Q: What does ML-HSE06 give for a-SiMgScOx (Si:Mg:Sc = 71:20:9) (remark: a learned potential made the glass)?
A: The estimated gap with tail states is 5.63 eV.

Task: estimate the ML-r2SCAN result for the (010) surface plane of H₄B₂O₄ (space group #14) (from the bulk band edges).
Answer: ionization potential 6.94 eV